Machine-learning estimates, not calculations

α-SnO [P4/nmm], In replacing a Sn atom next to substitutional Y on the Sn sublattice / ML-predicted HSE06 / stabilization energy of the pair in In_Sn(-1) + Y_Sn(+1) → In_Sn–Y_Sn(0): 0.24 eV